Neural-network predictions for materials that may not exist (not first-principles results).

With ML-r2SCAN+U, we obtain for the (101) surface plane of monoclinic Fe(BF₄)F [C2/c] (from the bulk band edges) an E_vac − E_VBM of 6.95 eV. With ML-r2SCAN+rVV10, we obtain for the (021) surface of SrYCuTe3 [Cmcm] (from the bulk band edges) an E_vac − E_VBM of 5.15 eV. With ML-r2SCAN+U, we obtain for the (0001) surface of SrMnTeO6 [P312] (from the bulk band edges) an E_vac − E_VBM of 4.48 eV. With ML-r2SCAN, we obtain for the (101̄0) surface plane of hexagonal CaZnS₂ [P6₃mc] (from the bulk band edges) an E_vac − E_VBM of 5.18 eV. Calculations on the (112̄6) surface plane of rhombohedral Li₅CaTiNb₂TlO₁₁ [R3̄m] (from the bulk band edges) with ML-r2SCAN yield an E_vac − E_VBM of 5.13 eV. Calculations on the (102) surface of Ba3Sr3Ga6P10 [P2/m] (from the bulk band edges) with ML-HSE06 yield an E_vac − E_VBM of 3.79 eV. With ML-HSE06, we obtain for the (010) surface plane of triclinic RbC₂I₇O₆ [P1̄] (from the bulk band edges) an E_vac − E_VBM of 6.10 eV. With ML-r2SCAN, we obtain for the (111) surface of RuGa3 [P42/mnm] (from the bulk band edges) an E_vac − E_VBM of 4.56 eV. Calculations on the (001) surface of Mg2OS [Pmmn] (from the bulk band edges) with ML-HSE06 yield an E_vac − E_VBM of 5.88 eV. Calculations on the (10-11) surface of Ca3Pr4O9 [R32] (from the bulk band edges) with ML-r2SCAN (remark: 4f levels left out) yield an E_vac − E_VBM of 4.98 eV. With ML-HSE06, we obtain for the (111) surface plane of cubic nitrosonium hexafluoroarsenate [Pa3̄] (from the bulk band edges) an E_vac − E_VBM of 11.44 eV. With ML-r2SCAN, we obtain for the (112̄0) surface plane of rhombohedral Ca₂Sc₂O₅ [R3̄m] (from the bulk band edges) an E_vac − E_VBM of 4.58 eV. Calculations on the (31-2) surface of CaTi2WO8 [C2/m] (from the bulk band edges) with ML-HSE06 yield an E_vac − E_VBM of 8.15 eV. With ML-r2SCAN+rVV10, we obtain for the (112̄) surface plane of monoclinic Pb₂PdBr₆ [P2₁/c] (from the bulk band edges) an E_vac − E_VBM of 6.60 eV. With ML-r2SCAN, we obtain for the (310) surface plane of orthorhombic GaAl₂Te₃ [Cmmm] (from the bulk band edges) an E_vac − E_VBM of 5.03 eV. Calculations on the (10-1) surface of La3ScN4 [P2/c] (from the bulk band edges) with ML-r2SCAN yield an E_vac − E_VBM of 2.75 eV. Calculations on the (100) surface of BaAl4O7 [C2/c] (from the bulk band edges) with ML-HSE06 yield an E_vac − E_VBM of 5.84 eV. With ML-r2SCAN, we obtain for the (0001) surface plane of trigonal Dy₂Sc₃Ag₅Te₁₀ [P3̄m1] (from the bulk band edges) (remark: 4f levels left out) an E_vac − E_VBM of 4.56 eV. With ML-r2SCAN, we obtain for the (100) surface of Ga7CuNO10 [Pca21] (from the bulk band edges) an E_vac − E_VBM of 6.46 eV. Calculations on the (011) surface plane of triclinic Sr₂CaMg₃Bi₂P₂ [P1̄] (from the bulk band edges) with ML-r2SCAN+rVV10 yield an E_vac − E_VBM of 3.37 eV. Calculations on the (110) surface plane of tetragonal CuCd₂AlS₄ [I4̄] (from the bulk band edges) with ML-r2SCAN yield an E_vac − E_VBM of 5.60 eV. With ML-r2SCAN, we obtain for the (101̄4) surface plane of rhombohedral ordered Sn₀.₇₅Ge₀.₂₅WO₄ [R3] (from the bulk band edges) an E_vac − E_VBM of 6.84 eV. Calculations on the (103) surface plane of orthorhombic CuSnAsS₄ [Imma] (from the bulk band edges) with ML-r2SCAN yield an E_vac − E_VBM of 5.35 eV. Calculations on the (023) surface plane of orthorhombic Ti₃O₃N₂ [Cmcm] (from the bulk band edges) with ML-HSE06 yield an E_vac − E_VBM of 6.78 eV.